compound & space group & system & functional & remark & result \\
\hline
Rh2VCu & I4/mmm & (110) surface & ML-r²SCAN & - & WF 4.43 eV \\
NbBiO4 & No. 2 & H_{i} & ML-HSE & further charges may be stable & (+1/0) defect level above the top of the valence band 3.23 eV \\
LiCrV2 & No. 123 & (210) face & ML-r²SCAN & - & WF 3.52 eV \\
Ca4P2Se & No. 122 & - & ML-r2SCAN and r2SCAN+rVV10 & - & electronic part of the relative permittivity (ε_el) 7.02 \\
Mg2Si2AsP3 & C2 & (130) surface, from the bulk band edges & ML-r²SCAN & - & E_vac − E_VBM 5.63 eV \\
RbC4N5 & No. 14 & S_{N} & ML-r2SCAN with HSE06 band edges & further charges may be stable & (+1/0) defect level above the top of the valence band 2.83 eV \\
SnSe monolayer/TaC(100) interface & - & - & ML-r2SCAN+rVV10 with HSE06 band edges & this method failed a lab check & electron injection barrier 0.36 eV \\
TiAc2O5 & No. 14 & - & ML-r²SCAN & - & static relative permittivity 15.5 \\